These calculated values have been blurred a little, so none is exact

{"compound": "m-HfO2", "system": "Sc substituting for Hf adjacent to one H atom in an interstitial position", "method": "approximate HSE06", "pair binding energy (Sc_Hf(0) + H_i(+1) → Sc_Hf–H_i(+1)) [eV]": 0.4}
{"compound": "4H-SiC", "system": "extra, interstitial C atom paired with a F interstitial", "method": "approximate HSE06", "binding energy with the Fermi level at the conduction band's bottom [eV]": 0.17}